Rough figures, taken from calculations and perturbed at random

Crystal & Symmetry & Case & Functional & Remark & Complex binding energy (neutral pair from neutral constituents, positive = bound) [eV] \\
\hline
monoclinic HfO2 & P21/c & Ba on Hf's site next to Ta on Hf's site & approximate HSE & the host may rearrange around Ba_Hf(0) & 2.68 \\